{"compound": "Hf2N2S", "space_group": "Immm, orthorhombic", "system": "Nb replacing Hf", "method": "ML-r2SCAN with HSE06 band edges", "remark": "further charges may be stable", "transition level ε(0/1-) measured from the VBM [eV]": 2.50}
{"compound": "SrSi(BO3)2", "space_group": "R-3, rhombohedral", "system": "Mg replacing Sr", "method": "ML-HSE06 hybrid DFT", "remark": "further charges may be stable", "transition level ε(0/1-) measured from the VBM [eV]": 6.30}